Machine-learning estimates, not calculations

According to ML-estimated r2SCAN+rVV10, a film of γ′-Cu3Al(001) on orthorhombic BaBr2(101) (remark: this method failed a lab check: work of separation) has a work of interfacial separation of 0.4 J/m^2.